| Formula | Functional | Specific interfacial energy [J m⁻²] |
|---|---|---|
| TiAl contact to CdZnTe₂(001) | ML-DFT-r2SCAN | 0.58 |
| Zr contact to In₂AsP(001) | ML-DFT-r2SCAN | -1.96 |
| Au₅Sn contact to GaN(0001) | ML-DFT-r2SCAN | 0.87 |
| ScB₂ contact to Ge(110) | ML-DFT-r2SCAN | 1.06 |
| YGa₆ contact to β-Ga₂O₃(100) | ML-DFT-r2SCAN | -0.48 |
| Pt2Si on AlP(001) | ML-DFT-r2SCAN | 0.71 |
| Pt₃Sn contact to Ga₂AsSb(110) | ML-DFT-r2SCAN | -0.05 |
| La₂Sn₅ contact to 4H-SiC(000-1) | ML-DFT-r2SCAN | 1.51 |
| CoPt on Si(111) | ML-DFT-r2SCAN | -1.56 |
| Hf₅Ga₃ contact to ZnSe(001) | ML-DFT-r2SCAN | -0.11 |
| Yb3Si5 on InAlAs2(110) | ML-DFT-r2SCAN | 0.13 |
| RuAl contact to CdZnTe₂(110) | ML-DFT-r2SCAN | 1.07 |
| Hf₄CuSi₄ contact to ZnO(0001) | ML-DFT-r2SCAN | -2.81 |
| GdSi2 on InGaAs2(001) | ML-DFT-r2SCAN | -0.53 |
| ScNi₂ contact to c-BN(110) | ML-DFT-r2SCAN | 3.14 |
| La₃S₄ contact to β-Ga₂O₃(001) | ML-DFT-r2SCAN | -0.63 |
| ErH₂ contact to GaP(001) | ML-DFT-r2SCAN | -0.16 |
| YNi3 on ZnTe(110) | ML-DFT-r2SCAN | -0.07 |
| AuGa2 on c-BN(001) | ML-DFT-r2SCAN | 4.33 |
| ScIr contact to InGaP₂(001) | ML-DFT-r2SCAN | 0.27 |
| YPd₃ contact to Si(001), with interfacial N | ML-DFT-r2SCAN | -0.14 |
| PdZn contact to InGaAs₂(001) | ML-DFT-r2SCAN | 0.93 |
| Pd₅In₃ contact to Si(111), with interfacial Ge | ML-DFT-r2SCAN | 0.32 |
| MoP contact to ZnO(10-10) | ML-DFT-r2SCAN | 1.46 |
| HfN contact to ZnTe(001) | ML-DFT-r2SCAN | 0.87 |
| Nb₃Te₄ contact to c-BN(110) | ML-DFT-r2SCAN | 3.46 |
| TiOs contact to ZnO(10-10) | ML-DFT-r2SCAN | -0.14 |
| V₃Rh contact to ZnTe(001) | ML-DFT-r2SCAN | 1.35 |
| ZrIr₃ contact to InAlAs₂(110) | ML-DFT-r2SCAN | 0.69 |
| ZrCu5 on GaN(0001) | ML-DFT-r2SCAN | 0.70 |
| VZn₃ contact to InP(110) | ML-DFT-r2SCAN | 0.84 |
| Ta₅Si₃ contact to AlGaAs₂(001) | ML-DFT-r2SCAN | 1.41 |